Crystal; Space group; Method; Result
Bi2O2F3; C2/c; ML-DFT (r2SCAN); sound velocity v_T (shear mode) 2.01 km/s
NiPd2GaTe2; P63/mmc; ML-DFT (r2SCAN); Young's modulus 58 GPa
Ba2TaAs3; C2/c; ML-DFT (r2SCAN); α_h 1.21
LiYOPo; P4/nmm; ML-DFT (r2SCAN); energy of the next conduction band above the lowest one 0.10 eV